Predictions of a model fitted to DFT:

At the ML-HSEsol level, orthorhombic Hg1 K2 P2 Rb2 (Cmc2$_1$, orthorhombic) shows a low-frequency dielectric constant of 9.
According to ML-r2SCAN and r2SCAN+rVV10, rhombohedral Cd4 Mg1 Te5 (R3m, rhombohedral) has a low-frequency dielectric constant of 10.